Estimates, from a fitted model

Columns: ML-estimated volume per atom [Å³]; ML-estimated T_m [K]; ML-estimated heat of formation [eV atom⁻¹]
Lu3Ir29Si4B10: 12.97, 2078, -0.48
LiNd2SbO6: 12.47, 1951, -2.93
K4Fe2P11O20F: 15.22, 890, -2.15
Cs8V2Co2C2Br2O7: 26.0, 1070, -1.67
KCu2Hf2C4Cl2O24: 15.58, 818, -1.35
Cs3CdH6O8: 14.64, 615, -1.09
O28Pb4S3Sm6W2: 13.94, 1490, -2.53
Sr6O2Cs3F4: 31.3, 1071, -2.35